Calculated results with some random noise added

orthorhombic HfO2 (hafnium oxide) (space group Pca2_1), lanthanum–silicon complex (La_Hf–Si_Hf) by approximate HSE06 -> Eb for neutral pair from neutral constituents (positive = bound) 1.01 eV